Machine-learning estimates, not calculations

| compound | method | remark | work of separation W_sep [J/m2] |
|---|---|---|---|
| Fm-3m K2PtCl6(110) on F-43m SiGe(110) | estimated r2SCAN+rVV10 | - | 0.77 |
| interface between Ce(001) and K-terminated KMgF3(001) (cubic perovskite structure) | estimated r2SCAN+rVV10 | this method failed a lab check: a work of adhesion's change between two substrates | 0.47 |